# ML estimates for materials that may not exist (not first-principles results)

When La6ScSb2 [C2] is calculated with ML-r²SCAN, the maximum plasma frequency is 1.7 eV.